Estimated by a model fitted to DFT

compound; symmetry; system; functional; remark; result
β-Ga2O3; -; H_i–F_i center; ML-HSE06; shallow levels aren't counted; (0/1+) defect level above the top of the valence band 0.7 eV
α-Al2O3; R-3c, no. 167; Fe_Al–Ba_Al center; ML-estimated HSE06; shallow levels aren't counted; (3−/2−) defect level above the top of the valence band 7.86 eV
HfO2; Pca21; Lu on Hf's site next to S on O's site; ML-estimated HSE06; shallow levels aren't counted; (3+/5+) defect level above the top of the valence band 1.15 eV
h-BN; P6_3/mmc, no. 194; Ta_B–Ge_B center; estimated HSE06; shallow levels aren't counted; (2−/1−) defect level above the top of the valence band 5.48 eV
4H-SiC; P63mc; Ge on Si's site next to Nb on Si's site; ML-HSE06; shallow levels aren't counted; (0/1+) defect level above the top of the valence band 1.81 eV
alpha-quartz SiO2; P3221; Cu on Si's site next to Hf on Si's site; ML-estimated HSE06; shallow levels aren't counted; (1−/0) defect level above the top of the valence band 1.59 eV
2H-MoS2; P6_3/mmc, no. 194; Li_i–C_S center; surrogate HSE06; shallow levels aren't counted; (0/1+) defect level above the top of the valence band 0.17 eV